Surrogate-model predictions

At the surrogate r²SCAN+rVV10 level, LaSF (001) (P4/nmm) with a TaN (10-10) (P-6m2) overlayer (remark: this method failed a lab check: work of separation) shows a work of separation of 0.5 J/m².
According to surrogate r²SCAN+rVV10, TbZn (100) (Pm-3m) with a LiGa (100) (Fd-3m) overlayer has a work of separation of 2.1 J/m².
According to surrogate r²SCAN+rVV10, Sr (0001) (P63/mmc) with a PdHg (101) (P4/mmm) overlayer has a work of separation of 1.9 J/m².
According to surrogate r²SCAN+rVV10, MgSiN2 (010) (Pna21) with a LaPt2 (111) (Fd-3m) overlayer (remark: this method failed a lab check: work of separation) has a work of separation of 2 J/m².
According to surrogate r²SCAN+rVV10, MoSe2 (0001) (P63/mmc) with a Rb2O (100) (Fm-3m) overlayer has a work of separation of 0.3 J/m².
According to surrogate r²SCAN+rVV10, Pm-3m Sr3SnO(100) on R-3c InF3(10-14) (remark: this method failed a lab check: work of separation) has a work of separation of 3 J/m².
At the surrogate r²SCAN+rVV10 level, ZrMo2 (111) (Fd-3m) with a ScPt3 (111) (Pm-3m) overlayer shows a work of separation of 5 J/m².
According to surrogate r²SCAN+rVV10, BaO (100) (Fm-3m) with a SrS2 (001) (I4/mcm) overlayer has a work of separation of 0.4 J/m².
At the surrogate r²SCAN+rVV10 level, AlAs (110) (F-43m) with a Bi2Al4O9 (010) (Pbam) overlayer shows a work of separation of 0.8 J/m².
At the surrogate r²SCAN+rVV10 level, Co2AlSi2 (11-20) (P-3m1) with a LaSn3 (110) (Pm-3m) overlayer shows a work of separation of 1.9 J/m².
At the surrogate r²SCAN+rVV10 level, SrMg2N2 (0001) (P-3m1) with a MgF2 (100) (P42/mnm) overlayer shows a work of separation of 0.7 J/m².
At the surrogate r²SCAN+rVV10 level, Sc2Se3 (001) (Fddd) with a WN (10-10) (P-6m2) overlayer (remark: this method failed a lab check: work of separation) shows a work of separation of 0.6 J/m².
According to surrogate r²SCAN+rVV10, Cu2CdGeTe4 (110) (I-42m) with an YPO4 (100) (I41/amd) overlayer has a work of separation of 0.5 J/m².
At the surrogate r²SCAN+rVV10 level, Cu2CdSnTe4 (001) (I-42m) with a LiCoO2 (10-14) (R-3m) overlayer shows a work of separation of 0.5 J/m².
According to surrogate r²SCAN+rVV10, Ni3P (100) (I-4) with an YCo5 (11-21) (P6/mmm) overlayer has a work of separation of 4.1 J/m².
According to surrogate r²SCAN+rVV10, Ca2Al2O5 (010) (Ima2) with a TiTc (110) (Pm-3m) overlayer (remark: this method failed a lab check: work of separation) has a work of separation of 2 J/m².